Estimated by a model fitted to DFT

## Pa-3 MgSe2(110) on P213 FeSi(110)
surrogate r²SCAN+rVV10 results
work of separation: 1.82 J m⁻²

## Pm-3n V3Ge(100) on P-6m2 MoP(10-10)
surrogate r²SCAN+rVV10 results
work of separation: 3.83 J m⁻²

## MgI2(0001)/cubic ZrO2(111) interface
surrogate r²SCAN+rVV10 results
work of separation: 0.26 J m⁻²

## Zn(0001)/DyH2(111) interface
surrogate r²SCAN+rVV10 results
work of separation: 1.5 J m⁻²